Properties predicted by machine learning (not simulated directly)

With ML-r²SCAN+rVV10, we obtain for Cr4Sb2Te6S3 (R-3) (temperature: 300) a mean lattice thermal conductivity with one isotope of each element at 300 K by the Boltzmann equation in r2SCAN of 3 W/(m K).
Calculations on the (111) surface of Ru2BeGe (P4/mmm) with ML-DFT (r2SCAN) yield a surface energy of 2.0 J/m².
Calculations on the Pm-3m KMgF3(110)/I4/mcm TlSe(100) heterointerface with ML-r²SCAN+rVV10 with HSE06 band edges yield a valence offset (film less substrate) of -5.2 eV.
Calculations on Dy2Y10MgIn8Cu2Rh4 (Pmn21) with ML-DFT (r2SCAN) yield a plasma frequency of 2.4 eV.
Calculations on SrTi4Ga7Ag6Rh (R3m) with ML-DFT (r2SCAN) yield an energy of formation of -0.3 eV per atom.
With ML-hybrid DFT (HSE06), we obtain for a hydrogen interstitial in Mg7Si2Sb2 (Cmm2) (remark: further charges may be stable) a transition level above valence band (0/-1) of 0.4 eV.
Calculations on MgTaMnCoAs2 (P4/nmm) with ML-r²SCAN+rVV10 yield a shear modulus of 61 GPa.
Calculations on the BaGe0.5Ti0.5O3/SrSnO3 heterojunction on a (001) BaTiO3 substrate with an ML model of a dielectric-dependent hybrid + SOC (remark: this method failed a lab check) yield an electron barrier from the first layer into the second of -0.5 eV.
With ML-r²SCAN+rVV10 and HSE06, we obtain for Sr3Ca5In2HgTe12 (P-1) an electronic permittivity of 6.8.
Calculations on ordered Cs0.25K0.5Li0.25ScO2 (R3m) with ML-hybrid DFT (HSE06) yield an energy of formation of -2.9 eV per atom.
With ML-DFT (r2SCAN), we obtain for amorphous Si76Hf24 oxynitride with 68% N (remark: a learned potential made the glass) a static dielectric constant of 11.
Calculations on KNa4Sn3B3O10(011) surface (C2/c) with ML-DFT (r2SCAN) yield an ionization potential of 4.4 eV.